Estimates for ideal, clean interfaces

formula & theory & remark & result \\
\hline
P63/mmc Mg(10-11) on Fm-3m NiO(100) & ML-r2SCAN+rVV10 & this method failed a lab check: work of separation & work per unit area to separate the interface into two free surfaces 0.89 J/m2 \\
cesium chloride (100) covered by indium arsenide (100) & ML-r2SCAN+rVV10 & - & work per unit area to separate the interface into two free surfaces 0.89 J/m2 \\
Im-3m V(100) on Pm-3m CsHgF3(100) & ML-r2SCAN+rVV10 & this method failed a lab check: work of separation & work per unit area to separate the interface into two free surfaces 4.29 J/m2 \\
aluminum arsenide (110) covered by magnesium aluminate (110) & ML-r2SCAN+rVV10 & - & work per unit area to separate the interface into two free surfaces 1.61 J/m2 \\
Pm-3m LaPd3(111) on Fm-3m K2S(111) & ML-r2SCAN+rVV10 & this method failed a lab check: work of separation & work per unit area to separate the interface into two free surfaces 0.57 J/m2 \\
calcium selenide (100) covered by Zr5Al3C(10-10) & ML-r2SCAN+rVV10 & this method failed a lab check: work of separation & work per unit area to separate the interface into two free surfaces 0.85 J/m2 \\
titanium aluminum carbide 312 (0001) covered by AlB2-type yttrium disilicide (10-11) & ML-r2SCAN+rVV10 & - & work per unit area to separate the interface into two free surfaces 3.51 J/m2 \\
Hf5Ge3(10-10) covered by NbAu2(11-20) & ML-r2SCAN+rVV10 & - & work per unit area to separate the interface into two free surfaces 4.28 J/m2 \\
bismuth oxide (010) covered by magnesium silicon nitride (010) & ML-r2SCAN+rVV10 & - & work per unit area to separate the interface into two free surfaces 0.85 J/m2 \\
zinc orthostannate (001) [spinel (100)] covered by NbIr3(100) & ML-r2SCAN+rVV10 & this method failed a lab check: work of separation & work per unit area to separate the interface into two free surfaces 2.63 J/m2 \\
zinc selenide (110) covered by potassium chloride (110) & ML-r2SCAN+rVV10 & - & work per unit area to separate the interface into two free surfaces 0.31 J/m2 \\
BaMg2Sb2(10-11) covered by ScPt(110) & ML-r2SCAN+rVV10 & this method failed a lab check: work of separation & work per unit area to separate the interface into two free surfaces 1.3 J/m2 \\
CuZn(110) bonded to N-ended antiperovskite-structured Ti3AlN(001) & ML-r2SCAN+rVV10 & this method has passed no lab check, and failed one on pairs that react & reversible work per unit area to separate the interface into two free surfaces 2.38 J/m2 \\
Fm-3m VH2(110) on P-3m1 AgScSe2(10-10) & ML-r2SCAN+rVV10 & this method failed a lab check: work of separation & work per unit area to separate the interface into two free surfaces 1.23 J/m2 \\
Pm-3m PbTiO3(110) on Fm-3m CdF2(110) & ML-r2SCAN+rVV10 & - & work per unit area to separate the interface into two free surfaces 1.44 J/m2 \\
hafnium dihydride (112) covered by tantalum hemicarbide (0001) & ML-r2SCAN+rVV10 & - & work per unit area to separate the interface into two free surfaces 3.15 J/m2 \\
vanadium nitride (100) covered by Ni3Sn4(001) & ML-r2SCAN+rVV10 & - & work per unit area to separate the interface into two free surfaces 1.6 J/m2 \\
silicon ditelluride (0001) covered by YbPd(110) & ML-r2SCAN+rVV10 & - & work per unit area to separate the interface into two free surfaces 1.82 J/m2 \\
Fd-3m ZnRh2O4(100) on Fm-3m MgSe(100) & ML-r2SCAN+rVV10 & - & work per unit area to separate the interface into two free surfaces 1.34 J/m2 \\
Pm-3m HoMg(110) on Pnma NdRhO3(100) & ML-r2SCAN+rVV10 & this method failed a lab check: work of separation & work per unit area to separate the interface into two free surfaces 4.66 J/m2 \\
ruthenium aluminide (110) bonded to zircon-structured zirconium silicate (100) & ML-r2SCAN+rVV10 & this method failed a lab check: a work of adhesion's change between two substrates & reversible work per unit area to separate the interface into two free surfaces 1.08 J/m2 \\
Zr3GeO8(001) covered by MgAu(100) & ML-r2SCAN+rVV10 & this method failed a lab check: work of separation & work per unit area to separate the interface into two free surfaces 2.23 J/m2 \\
calcium tungstate (112) covered by thulium oxysulfide (0001) & ML-r2SCAN+rVV10 & - & work per unit area to separate the interface into two free surfaces 1.1 J/m2 \\
molybdenum(110) bonded to wurtzite-structured gallium nitride (11−20) & ML-r2SCAN+rVV10 & this method failed its lab check & reversible work per unit area to separate the interface into two free surfaces 2.97 J/m2 \\
PrMg(110) covered by molybdenum mononitride (11-20) & ML-r2SCAN+rVV10 & - & work per unit area to separate the interface into two free surfaces 3.02 J/m2 \\
I4/mmm TiGa3(101) on C2/m NbTe2(20-1) & ML-r2SCAN+rVV10 & - & work per unit area to separate the interface into two free surfaces 1.14 J/m2 \\
Bi2OS2(001) covered by nickel disilicide (111) & ML-r2SCAN+rVV10 & this method failed a lab check: work of separation & work per unit area to separate the interface into two free surfaces 0.52 J/m2 \\
hexagonal molybdenum ditelluride (0001) covered by Mo2GaC(0001) & ML-r2SCAN+rVV10 & this method failed a lab check: work of separation & work per unit area to separate the interface into two free surfaces 1.96 J/m2 \\
Pt(111) on GaN(11−20) (wurtzite structure) & ML-r2SCAN+rVV10 & this method failed its lab check & reversible work per unit area to separate the interface into two free surfaces 2.26 J/m2 \\
hafnium(0001) bonded to delafossite-structured PdCoO2(01−12) & ML-r2SCAN+rVV10 & this method has passed no lab check, and failed one on pairs that react & reversible work per unit area to separate the interface into two free surfaces 4.26 J/m2 \\
ZrMo2(111) covered by TaIr3(100) & ML-r2SCAN+rVV10 & - & work per unit area to separate the interface into two free surfaces 6 J/m2 \\
yttrium fluoride (010) covered by TiRu(110) & ML-r2SCAN+rVV10 & this method failed a lab check: work of separation & work per unit area to separate the interface into two free surfaces 1.17 J/m2 \\